cubic tungsten cobalt nitride W6Co6N (Fd-3m); ML-r²SCAN; RMS Fermi velocity 1.78 ×10⁵ m/s
tetragonal NiMg6Zn5 intermetallic (I4/mmm); ML-r²SCAN; RMS Fermi velocity 9.7 ×10⁵ m/s
Zr7Ga4 (C2/m); ML-r²SCAN; RMS Fermi velocity 2.20 ×10⁵ m/s
orthorhombic tantalum vanadium germanide Ta5V5Ge6 (Amm2); ML-r²SCAN; RMS Fermi velocity 1.90 ×10⁵ m/s
monoclinic MgCu6Zn2 intermetallic (C2/m); ML-r²SCAN; RMS Fermi velocity 11.0 ×10⁵ m/s
rhombohedral BaAuAl2 intermetallic (R-3m); ML-r²SCAN; RMS Fermi velocity 6.18 ×10⁵ m/s
Pd2Al3 (P-3m1); ML-r²SCAN; RMS Fermi velocity 9.6 ×10⁵ m/s
tetragonal zinc copper antimonide Zn9CuSb2 (P4/mmm); ML-r²SCAN; RMS Fermi velocity 10.4 ×10⁵ m/s
tetragonal Au4GeSb3Zr2 (P-4m2); ML-r2SCAN+rVV10; RMS Fermi velocity 5.23 ×10⁵ m/s
Ca4NiAl3O12 (Im-3m); ML-r2SCAN+U; RMS Fermi velocity 2.34 ×10⁵ m/s
rhombohedral lanthanum yttrium gallium sulfide LaY6GaS6 (R-3); ML-r²SCAN; RMS Fermi velocity 5.27 ×10⁵ m/s
HfScNb3Mo3As8 (P-3m1); ML-r²SCAN; RMS Fermi velocity 3.30 ×10⁵ m/s
hexagonal SrAlPdAu5 intermetallic (P6_3/mmc); ML-r²SCAN; RMS Fermi velocity 7.60 ×10⁵ m/s
rhombohedral Ca2RhZn3 intermetallic (R-3m); ML-r²SCAN; RMS Fermi velocity 5.34 ×10⁵ m/s
tetragonal strontium palladium gold antimonide Sr2PdAu4Sb3 (P-4m2); ML-r²SCAN; RMS Fermi velocity 6.14 ×10⁵ m/s
ScNi2WB (P4/mmm); ML-r²SCAN; RMS Fermi velocity 3.36 ×10⁵ m/s